Predictions of a model fitted to DFT for materials that may not exist (not simulated directly):

When a PdGa<sub>5</sub> contact on InAlP<sub>2</sub> (001) is calculated with ML-r2SCAN with HSE06 band edges (remark: this method failed a lab check), the n-SBH is 1.19 eV.
When Pm-3m CoAl(100) on Pc Ag2ZnSiS4(010) is calculated with ML-r2SCAN+rVV10 with HSE06 band edges (remark: this method failed a lab check), the n-SBH is 1.35 eV.
We ran ML-r2SCAN with hybrid band edges on amorphous Ti0.8Nb0.2O2.1 on SiGe3 (remark: a learned potential made the glass; this method failed a lab check) and found that its CBO (insulator relative to the semiconductor) is 0.72 eV.
When YbCa<sub>2</sub>CrH<sub>8</sub> (space group No. 164) is calculated with ML-DFT-r2SCAN, the formation enthalpy is -0.55 eV atom⁻¹.
We ran ML-DFT-r2SCAN on a crystalline MoZrC<sub>2</sub>/a-SiO<sub>2</sub> gate stack (remark: a learned potential made the glass) and found that its unrelaxed work of adhesion is 0.95 J m-2.
We ran ML-r2SCAN with HSE06's shift on a-Sn<sub>0.36</sub>In<sub>0.35</sub>La<sub>0.29</sub>O<sub>x</sub> (remark: a learned potential made the glass; this method failed a lab check) and found that its predicted optical gap E<sub>opt</sub> from Tauc extrapolation is 2.99 eV.
We ran ML-DFT-r2SCAN on a Sc<sub>3</sub>CoC<sub>4</sub> contact on AlGaN<sub>2</sub> (0001) and found that its specific interface energy γ<sub>i</sub> is -0.02 J m-2.
We ran ML-DFT-r2SCAN on a (010) slab of ZrP<sub>2</sub>O<sub>7</sub> (zirconium pyrophosphate) (space group No. 63) and found that its surface energy is 0.74 J m-2.
When Cu3Au(111) on Ga2O3(11−20) (corundum structure) is calculated with ML-r2SCAN+rVV10 with HSE06 band edges, the n-SBH is 0.84 eV.
We ran ML-r2SCAN with HSE06 band edges on ScCu2Ga on AlN(10-10) (remark: this method failed a lab check) and found that its n-SBH is 2.44 eV.
We ran ML-DFT-r2SCAN on Sr<sub>2</sub>ZrZn<sub>3</sub>Ga<sub>2</sub>Rh (space group No. 75) and found that its formation enthalpy is -0.41 eV atom⁻¹.
When boron at the silicon position in ordered BeSiAs<sub>1.5</sub>P<sub>0.5</sub> (space group No. 5) is calculated with ML-DFT-HSE06 (remark: further charges may be stable), the (0/+1) thermodynamic transition level above the valence band edge is 0.01 eV.